| formula | space group | theory | result |
|---|---|---|---|
| C3Al | Pm | ML-DFT (r2SCAN) | Debye temperature of the mean phonon frequency 1304 K |
| Ti$_{10}$Te$_{12}$Se$_{3}$S | R-3m | ML-r²SCAN+rVV10 | absorption of a small sphere in water (400 to 700 nm) 14.8 μm²/μm³ |
| Cs$_{5}$K$_{4}$Au | I4/mmm | ML-DFT (r2SCAN) | lowest plasmon 2.9 eV |
| CsSb | P212121 | ML-DFT (r2SCAN) | volume 47.6 Å³/atom |
| Zr$_{4}$Ti$_{5}$Zn$_{7}$Ni$_{14}$ | P4/mmm | ML-DFT (r2SCAN) | colour CIELAB (L*) 76.6 |
| ScZr$_{2}$V$_{3}$N$_{3}$ | P4/nmm | ML-DFT (r2SCAN) | interband ε2 (3 eV) 12.8 |
| Zn2PtSn3 | Fmmm | ML-DFT (r2SCAN) | states at the Fermi level 0.359 per eV per atom |
| Fe$_{3}$Co$_{2}$Pt$_{4}$ | C2/m | ML-DFT (r2SCAN) | resistivity times mean free path along best axis 10.4 ×10⁻¹⁶ Ω m² |
| TbBi$_{2}$O$_{4}$Br | P4/mmm | ML-DFT (r2SCAN) | refractive index 2.31 |
| Mo2V3Rh | R-3m | ML-DFT (r2SCAN) | interband ε2 (0.75 eV) 74 |
| C$_{13}$H$_{8}$AgF$_{3}$N$_{4}$O$_{3}$Mo$_{2}$ | P-1 | ML-r²SCAN+rVV10 shifted to the HSE06 gap | birefringence at 589 nm 0.45 |
| La2Fe2AlGe2Si | Amm2 | ML-DFT (r2SCAN) | magnetisation 0.001 T |